Task: estimate the ML-r2SCAN+rVV10 result for the ThO2(110)/Nb(110) interface (remark: this method failed a lab check).
Answer: contact angle 113 degrees

Q: What does ML-r2SCAN+rVV10 give for the RuO2(101)/In(101) interface (remark: this method failed a lab check)?
A: The contact angle is 0 degrees.

Q: What does ML-r2SCAN+rVV10 give for the Sc2Si2O7(111)/TiAl(101) interface (remark: this method failed a lab check)?
A: The contact angle is 110 degrees.

Task: estimate the ML-r2SCAN+rVV10 result for the LaPO4(001)/In(101) interface (remark: this method failed a lab check).
Answer: contact angle 96 degrees

Task: estimate the ML-r2SCAN+rVV10 result for the LaScO3(001)/Au(001) interface (remark: this method failed a lab check).
Answer: contact angle 107 degrees

Task: estimate the ML-r2SCAN+rVV10 result for Cu(111) on Pt2Si(112) (ThH2 structure) (remark: this method failed a lab check).
Answer: contact angle 45 degrees

Q: What does ML-r2SCAN+rVV10 give for Tl(0001) on NbO(110) (niobium monoxide structure) (remark: this method failed a lab check)?
A: The contact angle is 0 degrees.

Q: What does ML-r2SCAN+rVV10 give for the α-cristobalite-type SiO2(001)/V(110) interface (remark: this method failed a lab check)?
A: The contact angle is 85 degrees.

Task: estimate the ML-r2SCAN+rVV10 result for the Ti-ended TiB2(0001)/CuZn(110) interface (remark: this method failed a lab check).
Answer: contact angle 0 degrees

Task: estimate the ML-r2SCAN+rVV10 result for the Zr-ended CaZrO3(010)/Al3Sc(111) interface (remark: this method failed a lab check).
Answer: contact angle 96 degrees

Q: What does ML-r2SCAN+rVV10 give for the PdCoO2(01−12)/Bi(0001) interface (remark: this method failed a lab check)?
A: The contact angle is 1 degrees.

Task: estimate the ML-r2SCAN+rVV10 result for the VB(101)/Nb(110) interface (remark: this method failed a lab check).
Answer: contact angle 15 degrees